# Output of a DFT surrogate for materials that may not exist (not simulated directly)

Cr5Al in Cmmm | ML-DFT (r2SCAN) | bulk modulus B: 107 GPa
C12H13N3O4S in No. 2 | ML-r2SCAN+rVV10 | bulk modulus B: 12 GPa
K2Li14Hf3O14 (potassium lithium hafnium oxide) in No. 71 | ML-DFT (r2SCAN) | bulk modulus B: 89 GPa
Ti2Ga3N2 (titanium gallium nitride) in No. 129 | ML-DFT (r2SCAN) | bulk modulus B: 151 GPa
ordered RhMg0.5Zn1.5 in No. 123 | ML-DFT (r2SCAN) | bulk modulus B: 132 GPa
ordered Mg0.5Cd0.5CuF4 in No. 38 | ML-DFT (r2SCAN) | bulk modulus B: 89 GPa
Y4GeVS2 in P2/m | ML-DFT (r2SCAN) | bulk modulus B: 78 GPa
LuLi2AsSe4 in No. 10 | ML-DFT (r2SCAN) | bulk modulus B: 48 GPa
CsIn(HPO4)2 in No. 14 | ML-DFT (r2SCAN) | bulk modulus B: 49 GPa
intermetallic TmHfAg2Pt2 in No. 146 | ML-DFT (r2SCAN) | bulk modulus B: 141 GPa
CuZr5S10 (copper zirconium sulfide) in No. 1 | ML-DFT (r2SCAN) | bulk modulus B: 45 GPa
YAl2Bi4MoIr4 in Pmn21 | ML-DFT (r2SCAN) | bulk modulus B: 125 GPa